Estimated by a model fitted to DFT

The O_N–Sb_B complex in hexagonal BN was studied in surrogate HSE06, where its E_bind (neutral defects, isolated defects minus complex) equals 3.32 eV.
The As_Si–Ca_Si complex in beta-N4Si3 was studied in estimated HSE06 (remark: shallow levels aren't counted), where its (-/3-) thermodynamic transition level above the valence band edge equals 4.54 eV.
Diffusion of interstitial W in Ge (3+ charge state) was studied in ML-estimated r²SCAN, where its migration barrier equals 1.41 eV.
Within estimated HSE06, Ba on Ga's site next to Ge on Ga's site in wurtzite GaN (space group P63mc) (remark: shallow levels aren't counted) is found to have a (2+/+) thermodynamic transition level above the valence band edge of 0.21 eV.